| crystal | method | remark | modulus of elasticity in tension [GPa] |
|---|---|---|---|
| non-crystalline MgO-doped HfO₂ (12 mol% MgO) | ML-r²SCAN+rVV10 | a learned potential made the glass | 150 |
| non-crystalline Te₉₁Sn₉ | ML-r²SCAN+rVV10 | a learned potential made the glass | 20.9 |
| amorphous La68Ti23Y9 oxide | ML-r²SCAN+rVV10 | a learned potential made the glass | 88 |
| amorphous Hf81Ti14B5 oxide | ML-r²SCAN+rVV10 | a learned potential made the glass | 143 |
| non-crystalline Si₆₇Hf₁₇Fe₁₆ | ML-r²SCAN | a learned potential made the glass; the modulus is about 15% above a fully relaxed glass's | 139 |
| non-crystalline Se₅₀Sb₂₉As₂₁ | ML-r²SCAN+rVV10 | a learned potential made the glass | 19.1 |
| non-crystalline Si₀.₁₄B₀.₆₄C₀.₀₇H₀.₁₅ (density 2.515 g/cm³) | ML-r²SCAN+rVV10 | a learned potential made the glass | 274 |
| a-Fe₆₉B₂₀Si₆Zr₅ | ML-r²SCAN | a learned potential made the glass; the modulus is about 15% above a fully relaxed glass's | 170 |
| a-Co₄₅B₂₉Ta₂₆ | ML-r²SCAN | a learned potential made the glass; the modulus is about 15% above a fully relaxed glass's | 224 |
| non-crystalline Sb₀.₇₅S₀.₂₅ | ML-r²SCAN+rVV10 | a learned potential made the glass | 28.4 |
| non-crystalline Se₄₉Te₃₄Ga₁₇ | ML-r²SCAN+rVV10 | a learned potential made the glass | 21.1 |
| non-crystalline Ta₂O₅-ZrO₂-BaO-SrO (32.9 mol% BaO, 22 mol% Ta₂O₅ and 4.9 mol% SrO, balance ZrO₂) | ML-r²SCAN+rVV10 | a learned potential made the glass | 76 |
| non-crystalline Cu₅₂W₁₉Se₁₆Zn₁₃ | ML-r²SCAN | a learned potential made the glass; the modulus is about 15% above a fully relaxed glass's | 79 |
| non-crystalline ZrO₂-TeO₂-WO₃ (22 mol% TeO₂ and 21 mol% WO₃, balance ZrO₂) | ML-r²SCAN+rVV10 | a learned potential made the glass | 77 |
| non-crystalline Al₀.₇Hf₀.₃O₀.₈₄N₀.₅₄ | ML-r²SCAN+rVV10 | a learned potential made the glass | 174 |
| non-crystalline Si₀.₄₉Hf₀.₃La₀.₂₁O₀.₆N₀.₈₆ | ML-r²SCAN+rVV10 | a learned potential made the glass | 132 |
| non-crystalline Si₀.₅P₀.₅ (density 2.513 g/cm³) | ML-r²SCAN+rVV10 | a learned potential made the glass | 98 |
| amorphous Zn83Hf11In6 oxide | ML-r²SCAN+rVV10 | a learned potential made the glass | 97 |
| non-crystalline In₂O₃-TeO₂-SnO₂ (31.3 mol% TeO₂ and 19.4 mol% SnO₂, balance In₂O₃) | ML-r²SCAN+rVV10 | a learned potential made the glass | 93 |
| non-crystalline WO₃/In₂O₃/SiO₂-doped SnO₂ (10.9 mol% WO₃, 9.3 mol% In₂O₃ and 3.3 mol% SiO₂) | ML-r²SCAN+rVV10 | a learned potential made the glass | 113 |
| non-crystalline Se₅₉In₄₁ | ML-r²SCAN+rVV10 | a learned potential made the glass | 35.8 |
| non-crystalline C₅₃Ca₃₀N₁₇ (density 2.683 g/cm³) | ML-r²SCAN+rVV10 | a learned potential made the glass | 148 |
| non-crystalline Ta₂O₅-HfO₂-GeO₂ (31.6 mol% Ta₂O₅ and 27.6 mol% GeO₂, balance HfO₂) | ML-r²SCAN+rVV10 | a learned potential made the glass | 96 |
| non-crystalline Se₄₆Ge₂₁Te₂₁Si₁₂ | ML-r²SCAN+rVV10 | a learned potential made the glass | 16.7 |